{"compound": "interface of SiGe (53.125% Ge) with GaAsP (56.25% P) (substrate: GaAs(110))", "method": "ML-HSE06 with spin–orbit coupling", "remark": "this method failed a lab check", "conduction band offset E_c(GaAs0.4375P0.5625) − E_c(Si0.46875Ge0.53125) [eV]": 0.31}
{"compound": "In0.3125Ga0.6875As0.5Sb0.5/Al0.1875Ga0.8125As0.5Sb0.5 on InP(001)", "method": "ML-HSE06 with spin–orbit coupling", "remark": "this method failed a lab check", "conduction band offset E_c(Al0.1875Ga0.8125As0.5Sb0.5) − E_c(In0.3125Ga0.6875As0.5Sb0.5) [eV]": 0.30}
{"compound": "interface of In0.9375Al0.0625As0.9375Sb0.0625 with AlSb (substrate: GaSb(001))", "method": "ML-HSE06 with spin–orbit coupling", "remark": "this method failed a lab check", "conduction band offset E_c(AlSb) − E_c(In0.9375Al0.0625As0.9375Sb0.0625) [eV]": 1.34}
{"compound": "interface of AlGaP (37.5% Al) with InAlP (56.25% In) (substrate: Ge(110))", "method": "ML-HSE06 with spin–orbit coupling", "remark": "this method failed a lab check", "conduction band offset E_c(In0.5625Al0.4375P) − E_c(Al0.375Ga0.625P) [eV]": 0.04}
{"compound": "interface of GaN with In0.1875Al0.5Ga0.3125N (substrate: ZnO(10−10))", "method": "ML-HSE06 with spin–orbit coupling", "remark": "this method failed a lab check", "conduction band offset E_c(In0.1875Al0.5Ga0.3125N) − E_c(GaN) [eV]": 0.04}
{"compound": "interface of Hg0.1875Zn0.75Cd0.0625Te with Zn0.375Mg0.625Se0.75Te0.25 (substrate: In0.05Ga0.95As(001))", "method": "ML-HSE06 with spin–orbit coupling", "remark": "this method failed a lab check", "conduction band offset E_c(Zn0.375Mg0.625Se0.75Te0.25) − E_c(Hg0.1875Zn0.75Cd0.0625Te) [eV]": 0.01}
{"compound": "interface of AlP with In0.5Al0.5As0.5Sb0.5 (substrate: AlAs0.875Sb0.125(001))", "method": "ML-HSE06 with spin–orbit coupling", "remark": "this method failed a lab check", "conduction band offset E_c(In0.5Al0.5As0.5Sb0.5) − E_c(AlP) [eV]": 0.48}
{"compound": "interface of ZnCdTe (81.25% Zn) with ZnSeTe (93.75% Te) (substrate: Hg0.625Mg0.375Se(110))", "method": "ML-HSE06 with spin–orbit coupling", "remark": "this method failed a lab check", "conduction band offset E_c(ZnSe0.0625Te0.9375) − E_c(Zn0.8125Cd0.1875Te) [eV]": 0.04}
{"compound": "interface of GaAs with AlGaSb (93.75% Al) (substrate: ZnSe(001))", "method": "ML-HSE06 with spin–orbit coupling", "remark": "this method failed a lab check", "conduction band offset E_c(Al0.9375Ga0.0625Sb) − E_c(GaAs) [eV]": 0.02}
{"compound": "Hg0.625Zn0.375S0.8125Te0.1875/In0.125Ga0.875As0.125Sb0.875 on InP0.5625Sb0.4375(001)", "method": "ML-HSE06 with spin–orbit coupling", "remark": "this method failed a lab check", "conduction band offset E_c(In0.125Ga0.875As0.125Sb0.875) − E_c(Hg0.625Zn0.375S0.8125Te0.1875) [eV]": 0.67}
{"compound": "interface of InAlAs (56.25% In) with In0.125Al0.875As0.5Sb0.5 (substrate: InP(001))", "method": "ML-HSE06 with spin–orbit coupling", "remark": "this method failed a lab check", "conduction band offset E_c(In0.125Al0.875As0.5Sb0.5) − E_c(In0.5625Al0.4375As) [eV]": 0.53}
{"compound": "interface of In0.0625Al0.1875Ga0.75As0.1875Sb0.8125 with In0.0625Al0.875Ga0.0625As (substrate: GaSb(110))", "method": "ML-HSE06 with spin–orbit coupling", "remark": "this method failed a lab check", "conduction band offset E_c(In0.0625Al0.875Ga0.0625As) − E_c(In0.0625Al0.1875Ga0.75As0.1875Sb0.8125) [eV]": -0.11}
{"compound": "interface of In0.875Al0.125As0.6875P0.3125 with InAsSb (6.25% Sb) (substrate: GaAs0.5625Sb0.4375(001))", "method": "ML-HSE06 with spin–orbit coupling", "remark": "this method failed a lab check", "conduction band offset E_c(InAs0.9375Sb0.0625) − E_c(In0.875Al0.125As0.6875P0.3125) [eV]": -0.33}
{"compound": "interface of In0.25Ga0.75As0.25Sb0.75 with AlAsSb (81.25% Sb) (substrate: MgSe0.3125Te0.6875(001))", "method": "ML-HSE06 with spin–orbit coupling", "remark": "this method failed a lab check", "conduction band offset E_c(AlAs0.1875Sb0.8125) − E_c(In0.25Ga0.75As0.25Sb0.75) [eV]": 0.75}
{"compound": "interface of InGaSb (12.5% In) with ZnSe (substrate: InP(001))", "method": "ML-HSE06 with spin–orbit coupling", "remark": "this method failed a lab check", "conduction band offset E_c(ZnSe) − E_c(In0.125Ga0.875Sb) [eV]": -0.22}
{"compound": "interface of InAlAs (31.25% In) with Al0.1875Ga0.8125As0.9375Sb0.0625 (substrate: AlAs0.875Sb0.125(001))", "method": "ML-HSE06 with spin–orbit coupling", "remark": "this method failed a lab check", "conduction band offset E_c(Al0.1875Ga0.8125As0.9375Sb0.0625) − E_c(In0.3125Al0.6875As) [eV]": -0.29}